Approximate values from a learned model for possibly hypothetical materials (not first-principles results):

Calculations on orthorhombic WP$_2$(010) deposited on cubic GaAs(110) with ML-r2SCAN+rVV10 with HSE06 band edges (remark: this method failed a lab check) yield a barrier height Φ$_{Bn}$ of 0.71 eV. Calculations on Pm-3m CoAl(110) on Fd-3m MgAl2O4(110) with ML-r2SCAN+rVV10 with HSE06 band edges (remark: this method failed a lab check) yield a barrier height Φ$_{Bn}$ of 3.20 eV. With ML-r2SCAN+rVV10 with HSE06 band edges, we obtain for cubic FeCo(110) deposited on cubic InP(110) (remark: this method failed a lab check) a barrier height Φ$_{Bn}$ of 0.08 eV. With ML-r2SCAN+rVV10 with HSE06 band edges, we obtain for orthorhombic ZrGe(010) deposited on rhombohedral TlBiTe$_2$(10$\bar{1}$4) (remark: this method failed a lab check) a barrier height Φ$_{Bn}$ of -0.38 eV. With ML-r2SCAN+rVV10 with HSE06 band edges, we obtain for cubic LuRh$_2$(100) deposited on cubic TaRuSb(110) (remark: this method failed a lab check) a barrier height Φ$_{Bn}$ of 0.72 eV. With ML-r2SCAN+rVV10 with HSE06 band edges, we obtain for orthorhombic LaRh(001) deposited on tetragonal PtS(101) (remark: this method failed a lab check) a barrier height Φ$_{Bn}$ of 0.63 eV. With ML-r2SCAN+rVV10 with HSE06 band edges, we obtain for Ccce AuSn4(110) on Pnma BaCu2Se2(100) (remark: this method failed a lab check) a barrier height Φ$_{Bn}$ of 0.98 eV. Calculations on Fm-3m VN(100) on P43212 Cu2S(101) with ML-r2SCAN+rVV10 with HSE06 band edges (remark: this method failed a lab check) yield a barrier height Φ$_{Bn}$ of 0.46 eV. Calculations on R-3m Bi3Se4(0001) on R-3m YOF(0001) with ML-r2SCAN+rVV10 with HSE06 band edges (remark: this method failed a lab check) yield a barrier height Φ$_{Bn}$ of 3.92 eV. Calculations on cubic CoSi(100) deposited on cubic ZnS(110), fit 2 with ML-r2SCAN+rVV10 with HSE06 band edges (remark: this method failed a lab check) yield a barrier height Φ$_{Bn}$ of 1.56 eV. With ML-r2SCAN+rVV10 with HSE06 band edges, we obtain for cubic AcH$_2$(111) deposited on hexagonal BN(0001) (remark: this method failed a lab check) a barrier height Φ$_{Bn}$ of 0.84 eV. Calculations on orthorhombic CrB(010) deposited on cubic La$_2$O$_3$(110) with ML-r2SCAN+rVV10 with HSE06 band edges (remark: this method failed a lab check) yield a barrier height Φ$_{Bn}$ of 1.39 eV. Calculations on orthorhombic Pd$_3$Te$_2$(010) deposited on cubic AlSb(110) with ML-r2SCAN+rVV10 with HSE06 band edges (remark: this method failed a lab check) yield a barrier height Φ$_{Bn}$ of 1.02 eV. With ML-r2SCAN+rVV10 with HSE06 band edges, we obtain for cubic Pd(110) deposited on rhombohedral Al$_2$O$_3$(11$\bar{2}$3), fit 2 (remark: this method failed a lab check) a barrier height Φ$_{Bn}$ of 5.09 eV. Calculations on P63mc Ru7B3(11-20) on R-3 ZnTiO3(0001) with ML-r2SCAN+rVV10 with HSE06 band edges (remark: this method failed a lab check) yield a barrier height Φ$_{Bn}$ of 1.44 eV. Calculations on Pm-3m Fe4N(110) on Pnnm RuAs2(001) with ML-r2SCAN+rVV10 with HSE06 band edges (remark: this method failed a lab check) yield a barrier height Φ$_{Bn}$ of 0.57 eV. With ML-r2SCAN+rVV10 with HSE06 band edges, we obtain for hexagonal V$_2$AlC(0001) deposited on tetragonal CuAlSe$_2$(110) (remark: this method failed a lab check) a barrier height Φ$_{Bn}$ of 0.61 eV. With ML-r2SCAN+rVV10 with HSE06 band edges, we obtain for hexagonal Zr$_2$InN(0001) deposited on cubic ZnTe(100) (remark: this method failed a lab check) a barrier height Φ$_{Bn}$ of 1.11 eV. With ML-r2SCAN+rVV10 with HSE06 band edges, we obtain for trigonal Sb$_2$Te(0001) deposited on cubic Na$_2$Te(111) (remark: this method failed a lab check) a barrier height Φ$_{Bn}$ of 2.13 eV. With ML-r2SCAN+rVV10 with HSE06 band edges, we obtain for rhombohedral LiPb(11$\bar{2}$0) deposited on HfO$_2$(011) [Pbca] (remark: this method failed a lab check) a barrier height Φ$_{Bn}$ of 1.36 eV. With ML-r2SCAN+rVV10 with HSE06 band edges, we obtain for orthorhombic Hf$_3$AlN(021) deposited on tetragonal BaSrTi$_2$O$_6$(100) [perovskite (110)] (remark: this method failed a lab check) a barrier height Φ$_{Bn}$ of 0.02 eV. Calculations on tetragonal MoSi$_2$(110) deposited on monoclinic YNbO$_4$(22$\bar{1}$) with ML-r2SCAN+rVV10 with HSE06 band edges (remark: this method failed a lab check) yield a barrier height Φ$_{Bn}$ of 1.14 eV. Calculations on cubic TmMg(110) deposited on hexagonal AlN(10$\bar{1}$0) with ML-r2SCAN+rVV10 with HSE06 band edges (remark: this method failed a lab check; 4f levels left out) yield a barrier height Φ$_{Bn}$ of 2.40 eV. Calculations on Cmcm HfGe2(010) on F-43m BAs(110) with ML-r2SCAN+rVV10 with HSE06 band edges (remark: this method failed a lab check) yield a barrier height Φ$_{Bn}$ of 1.46 eV.